Estimates from a network trained on simulations for possibly hypothetical materials:

ML-r2SCAN+rVV10 gives amorphous Ge28Se66S6 (remark: a learned potential made the glass) a formation energy of -0.17 eV/atom. ML-r2SCAN+rVV10 gives a-Bi2O3-GeO2 (molar ratio 36.1:63.9) (remark: a learned potential made the glass) a density of 6.81 g/cm³. ML-r2SCAN gives a film of crystalline Mn3Co on amorphous Al2O3 (remark: a learned potential made the glass) a unrelaxed work of separation of 2.23 J/m². ML-HSE06+D3 gives Ga4P3As in P-43m, #215 a formation energy of -0.47 eV per atom. ML-r2SCAN gives SnBiSr2O6 in P2_1/c, #14 an estimated band gap of 0.00 eV. ML-r2SCAN with HSE06 band edges gives ZnO(10-10) covered by TiSb (remark: this method failed a lab check) an electron barrier of -0.42 eV. ML-r2SCAN+rVV10 predicts that a-Sc2O3-HfO2-La2O3 (molar ratio 41.1:45:14) (remark: a learned potential made the glass) has a formation energy of -3.77 eV/atom. ML-r2SCAN+D3 gives a-Se52Te26Ga12Sb10 (remark: a learned potential made the glass) a formation energy of -0.16 eV/atom. ML-r2SCAN predicts that Al8Ti3Y in R3m, #160 has a formation energy of -0.44 eV per atom. ML-r2SCAN+rVV10 with HSE06 band edges predicts that a SrTe(100) (Fm-3m)/YTaO4(11-1) (P2/c) stack has a valence offset (film less substrate) of 3.49 eV. ML-r2SCAN with HSE06's shift gives a-Sn36In34Se30 (remark: a learned potential made the glass; this method failed a lab check) an estimated Tauc gap of 0.27 eV. ML-r2SCAN+rVV10 predicts that amorphous Ta49Hf29Zr22 oxide (remark: a learned potential made the glass) has a formation energy of -3.35 eV/atom. an ML model of a dielectric-dependent hybrid + SOC predicts that the junction between SrZrO3 and BaSnO3 on Ba0.5Ca0.5HfO3(001) (remark: this method failed a lab check) has an electron barrier from the first layer into the second of -2.81 eV. ML-HSE06 gives Ni2Ga2Cd4Cs4O11 in P-1, #2 an estimated band gap of 2.69 eV. ML-r2SCAN+rVV10 with HSE06 band edges gives Ag(111) on YPO4(100) (zircon structure) an electron barrier of 3.57 eV. ML-r2SCAN gives Hf3MgBi2Sr2O12 in P1, #1 an electron effective mass of 0.85 electron masses. ML-r2SCAN gives a (001)-oriented Ca2SiS4 surface in P2_1/m, #11 (from the bulk band edges) an ionization energy of 4.68 eV. ML-r2SCAN+rVV10 predicts that Mo2Al3O7 in P-6, #174 (temperature: 300) has a mean lattice thermal conductivity with one isotope of each element at 300 K by the Boltzmann equation in r2SCAN of 28.1 W/(m K). ML-PBE0 gives Mo-site Ni (NiMo) in MoTeO6 in P-1, #2 (remark: further charges may be stable) a transition level above valence band (+1/0) of 1.24 eV. ML-r2SCAN predicts that a film of Zr3La on amorphous SiO2 (remark: a learned potential made the glass; this method failed a lab check) has an effective work function of 3.25 eV. ML-r2SCAN predicts that a neutral Pt-site vacancy (VPt) in PtCa3 in Fm-3m, #225 (Pt-rich) has a formation energy of 2.68 eV. ML-HSE06 + SOC predicts that AlSb/In0.8125Ga0.1875P0.375Sb0.625 on InP(001) (remark: this method failed a lab check) has a hole barrier from the first layer into the second of -0.23 eV. ML-HSE06 + SOC gives the junction between Si0.4375Ge0.5Sn0.0625 and Ge0.34375Si0.65625 on Si(001) (remark: this method failed a lab check) a hole barrier from the first layer into the second of 0.39 eV. ML-r2SCAN predicts that a (100)-oriented Ir2Cr surface in C2/m, #12 has a work function of 4.72 eV. ML-r2SCAN predicts that Zr50Si28Cu22 metallic glass (remark: a learned potential made the glass; the modulus is about 15% above a fully relaxed glass's) has a Young's modulus of 117 GPa. ML-r2SCAN gives CaN4 in P21/c an electronic permittivity of 3.72. ML-r2SCAN gives Cs2GeF6 in P4_2/mnm, #136 a formation energy of -3.01 eV per atom. ML-DD-RSH-CAM gives Ga-site Bi (BiGa) in Ga3CuAs2Se2 in P-4m2, #115 (remark: further charges may be stable) a transition level above valence band (+1/0) of 0.78 eV. ML-r2SCAN gives a dilute Mn solute in Au in Fm-3m a heat of solution from its element of -0.88 eV. ML-r2SCAN+U predicts that Ga5Cr4La2CaO18 in P2_1, #4 has an electron effective mass of 7.0 electron masses. ML-r2SCAN+rVV10 with HSE06 band edges gives 1L ZrS2 supported on RhTe2 (remark: this method failed a lab check) an electron barrier of 0.31 eV. ML-HSE06 predicts that a (001)-oriented YNdO3 surface in Pnma, #62 (from the bulk band edges) (remark: 4f levels left out) has an ionization energy of 6.06 eV.